Rough figures, taken from calculations and perturbed at random

- ferroelectric orthorhombic HfO$_2$, N–vacancy defect pair (N$_{O}$–V$_{O}$): approximate hybrid DFT (HSE06) (remark: a level of N_O–v_O may be missing) transition level below conduction band (-1/-3) 0.36 eV